Estimates for ideal, clean interfaces

When Pm-3m YPt3(111) on R-3m LaCuO2(01-12) is calculated with ML-predicted r2SCAN+rVV10 (remark: this method failed a lab check: work of separation), the work of separation is 1.46 J/m².
When monoclinic CuAl(001) covered by hexagonal VB<sub>2</sub>(10-12) is calculated with ML-predicted r2SCAN+rVV10, the work of separation is 3.66 J/m².
We ran ML-predicted r2SCAN+rVV10 on a film of Pd(001) on MoSi-terminated Mo<sub>3</sub>Si(001) (A15 type) (remark: this method has passed no lab check, and failed one on pairs that react) and found that its work of separation is 4.39 J/m².
When P-3m1 Ti2O(0001) on P63/mmc ZrNi3(0001) is calculated with ML-predicted r2SCAN+rVV10, the work of separation is 4.65 J/m².
We ran ML-predicted r2SCAN+rVV10 on cubic MgAg(111) covered by kagome CoSn(20-21) and found that its work of separation is 1.99 J/m².
When scheelite-type HfGeO<sub>4</sub>(112) covered by rutile RuO<sub>2</sub>(100) is calculated with ML-predicted r2SCAN+rVV10 (remark: this method failed a lab check: work of separation), the work of separation is 1.85 J/m².
We ran ML-predicted r2SCAN+rVV10 on I41md TaAs(001) on Pnma NiGe(001) and found that its work of separation is 3.04 J/m².
We ran ML-predicted r2SCAN+rVV10 on hexagonal AlB<sub>2</sub>(10-12) covered by bcc Na(110) and found that its work of separation is 1.49 J/m².
When bcc Ta(110) covered by monoclinic ZrTe<sub>3</sub>(001) is calculated with ML-predicted r2SCAN+rVV10, the work of separation is 1.94 J/m².
We ran ML-predicted r2SCAN+rVV10 on cubic LaAlO<sub>3</sub>(110) covered by hexagonal Ti<sub>2</sub>AlC(0001) (remark: this method failed a lab check: work of separation) and found that its work of separation is 2.62 J/m².
When monoclinic Lu<sub>2</sub>WO<sub>6</sub>(001) covered by bcc K(110) is calculated with ML-predicted r2SCAN+rVV10 (remark: this method failed a lab check: work of separation), the work of separation is 1.01 J/m².
We ran ML-predicted r2SCAN+rVV10 on β-BeO<sub>2</sub>H<sub>2</sub>(001) covered by cubic TaC(100) (remark: this method failed a lab check: work of separation) and found that its work of separation is 0.85 J/m².
We ran ML-predicted r2SCAN+rVV10 on C2/m AlWO4(20-1) on Ima2 Sr2In2O5(100) and found that its work of separation is 1.51 J/m².
When body-centered tetragonal In(001) covered by β-WP<sub>2</sub>(021) is calculated with ML-predicted r2SCAN+rVV10, the work of separation is 1.33 J/m².
When orthorhombic Pt<sub>2</sub>Ge<sub>3</sub>(100) covered by fcc Pb(100) is calculated with ML-predicted r2SCAN+rVV10, the work of separation is 1.72 J/m².
We ran ML-predicted r2SCAN+rVV10 on hexagonal K<sub>3</sub>Sb(0001) covered by cubic LaB<sub>6</sub>(111) (remark: this method failed a lab check: work of separation) and found that its work of separation is 0.97 J/m².
When cubic C(100) covered by orthorhombic AlInN<sub>2</sub>(100) [wurtzite (11-20)] is calculated with ML-predicted r2SCAN+rVV10, the work of separation is 4.42 J/m².
We ran ML-predicted r2SCAN+rVV10 on tetragonal SnO<sub>2</sub>(100) covered by orthorhombic RuB<sub>2</sub>(100) (remark: this method failed a lab check: work of separation) and found that its work of separation is 2.51 J/m².
We ran ML-predicted r2SCAN+rVV10 on rhombohedral As(0001) covered by cubic LaSe(100) and found that its work of separation is 0.9 J/m².
We ran ML-predicted r2SCAN+rVV10 on cubic Fe<sub>4</sub>N(110) covered by tetragonal TiGa<sub>3</sub>(001) and found that its work of separation is 3.26 J/m².
We ran ML-predicted r2SCAN+rVV10 on Cmcm YGe(001) on Fm-3m Al(110) and found that its work of separation is 1.9 J/m².
When cubic CsCl(110) covered by pyrite-type PtAs<sub>2</sub>(100) is calculated with ML-predicted r2SCAN+rVV10, the work of separation is 0.28 J/m².
We ran ML-predicted r2SCAN+rVV10 on P6/mmm YSi2(11-20) on Pnma SrCaGe(001) (remark: this method failed a lab check: work of separation) and found that its work of separation is 1.17 J/m².
We ran ML-predicted r2SCAN+rVV10 on trigonal CdAs<sub>2</sub>O<sub>6</sub>(10-10) covered by tetragonal Ti<sub>5</sub>Si<sub>4</sub>(101) (remark: this method failed a lab check: work of separation) and found that its work of separation is 3.96 J/m².
We ran ML-predicted r2SCAN+rVV10 on cubic RbI(100) covered by orthorhombic Ba<sub>2</sub>ZnBi<sub>2</sub>(010) and found that its work of separation is 0.46 J/m².
When cubic RhSi(110) covered by hexagonal Tc(10-10) is calculated with ML-predicted r2SCAN+rVV10, the work of separation is 3.93 J/m².
When hexagonal CdSe(11-20) covered by fergusonite GdNbO<sub>4</sub>(010) is calculated with ML-predicted r2SCAN+rVV10, the work of separation is 0.54 J/m².
When P63/mmc Be(10-10) on P4/mmm TaRu(101) is calculated with ML-predicted r2SCAN+rVV10, the work of separation is 4.81 J/m².
We ran ML-predicted r2SCAN+rVV10 on hexagonal PtSb(10-10) covered by tetragonal WSi<sub>2</sub>(101) and found that its work of separation is 2.09 J/m².
We ran ML-predicted r2SCAN+rVV10 on a film of Pd(001) on BeAl<sub>2</sub>O<sub>4</sub>(100) (olivine type) (remark: this method failed a lab check: a work of adhesion's change between two substrates) and found that its work of separation is 1.73 J/m².
We ran ML-predicted r2SCAN+rVV10 on Pnma Co2Si(100) on Fm-3m HfN(100) and found that its work of separation is 4.42 J/m².
We ran ML-predicted r2SCAN+rVV10 on P4/mmm NbRu(111) on Fm-3m GdSb(100) and found that its work of separation is 2.98 J/m².